Estimated by a model fitted to DFT

| formula | symmetry | system | method | remark | result |
|---|---|---|---|---|---|
| hafnia | Pca2₁, #29 | interstitial vanadium atom neighboring a P atom occupying a Hf lattice site | ML-predicted DFT-HSE06 | shallow levels aren't counted | charge-state transition level (4+/3+) referenced to the VBM 2.64 eV |
| cubic yttria | Ia3̄, #206 | Sr–S complex (Sr_Y–S_O) | surrogate DFT-HSE06 | shallow levels aren't counted | charge-state transition level (+/−) referenced to the VBM 2.1 eV |
| hexagonal germania | - | Fe–Se complex (Feᵢ–Se_O) | ML-estimated DFT-HSE06 | shallow levels aren't counted | charge-state transition level (3+/2+) referenced to the VBM 0.27 eV |
| 3C-silicon carbide | F4̄3m, #216 | diffusion of Si-site Mo via Si vacancies, 3+ charge state | ML-predicted DFT-r2SCAN | - | migration barrier 5.58 eV |
| bixbyite scandia | - | Cu–vacancy complex (Cuᵢ–V_O) | estimated DFT-HSE06 | shallow levels aren't counted | charge-state transition level (+/0) referenced to the VBM 5.03 eV |
| C | Fd-3m | interstitial Cu next to interstitial Fe | ML-DFT-HSE06 | shallow levels aren't counted | charge-state transition level (2+/+) under the CBM 3.87 eV |
| zinc telluride | - | diffusion of Te-site F via Te vacancies, 1+ charge state | estimated DFT-HSE06 | - | migration barrier 1.98 eV |
| AlN | P63mc | Bi migration by the interstitial mechanism, wurtzite, charge +3 | ML-DFT-r2SCAN | - | migration barrier 1.76 eV |
| cubic boron arsenide | - | Si–Ga complex (Si_B–Ga_B) | ML-estimated DFT-HSE06 | - | association energy for EF at the CBM (positive = bound) -0.04 eV |
| h-BN | P63/mmc | Ba on B's site next to interstitial F | estimated DFT-HSE06 | - | association energy for Ba_B• + Fᵢ′ ⇌ (Ba_B–Fᵢ)× (positive = bound) 3.19 eV |
| magnesium oxide | - | Fe–B complex (Fe_Mg–B_Mg) | ML-DFT-HSE06 | shallow levels aren't counted | charge-state transition level (3+/2+) referenced to the VBM 0.48 eV |
| tetragonal STO | I4/mcm, #140 | vacancy–In complex (V_Ti–In_Sr) | ML-estimated DFT-HSE06 | shallow levels aren't counted | charge-state transition level (+/3−) referenced to the VBM 1.2 eV |
| gallium nitride | - | vacancy–Mg complex (V_Ga–Mg_Ga) | surrogate DFT-HSE06 | - | association energy for Mg_Ga× + V_Ga• ⇌ (Mg_Ga–V_Ga)• (positive = bound) 1.01 eV |
| zirconium silicate | I4₁/amd, #141 | Cd–Ca complex (Cd_Zr–Ca_Zr) | surrogate DFT-HSE06 | shallow levels aren't counted | charge-state transition level (3−/4−) referenced to the VBM 2.1 eV |
| gallium phosphide | - | F–As complex (F_P–As_Ga) | ML-estimated DFT-HSE06 | - | association energy for As_Ga× + F_P′′ ⇌ (As_Ga–F_P)′′ (positive = bound) 1.63 eV |
| α-quartz silica | P3₂21, #154 | K–Ca complex (Kᵢ–Ca_Si) | ML-DFT-HSE06 | shallow levels aren't counted | charge-state transition level (+/0) referenced to the VBM 1.93 eV |